Every entry in this file is a machine-learned estimate of what the listed functional would return, not a calculated or measured result. Some random noise has been added.

Modelling a pair made of bismuth on the tungsten site and nickel at an interstitial site in 2H-WSe₂ with ML-predicted hybrid DFT (HSE06), one finds that the binding energy (positive if they attract) (between neutral defects) is 1.4 eV.
For the association energy (positive if bound) for neutral defects for the (V$_{La}$–Al$_{La}$) defect complex in A-La$_2$O$_3$, the ML-predicted hybrid DFT (HSE06) value is -0.03 eV.
Modelling a pair made of gold at an interstitial site and sodium at an interstitial site (Au_i–Na_i) in zinc-blende silicon carbide with ML-predicted hybrid DFT (HSE06), one finds that the binding energy E_b for neutral defects (energy cost of separating the pair) is about 2.6 eV.
For Cu(111) deposited over 9.7e14 atoms/cm² of O on Ti-ended Ti2SC(0001) (remark: not checked against measurements), we find the ML-predicted DFT (r2SCAN) relaxed separation energy per unit area to be 0.8 J m-2.
